Machine-learning estimates for real and hypothetical materials (not first-principles results)

- melt-quenched amorphous SiZrHfAlOx (Si:Zr:Hf:Al = 38:28:20:14): ML-r²SCAN with HSE06's shift (remark: a learned potential made the glass; this method failed a lab check) predicted E_Tauc 5.62 eV